Predictions of a model fitted to DFT for known or invented materials

ML-r2SCAN+rVV10 run on monoclinic KCl₅ [Cm, No. 8] finished: hole effective mass along c = 2.33 m_e
ML-r2SCAN meta-GGA run on orthorhombic Fe₃Pd₃Li₂ [Pmmm, No. 47] finished: current spin polarisation P = 59 %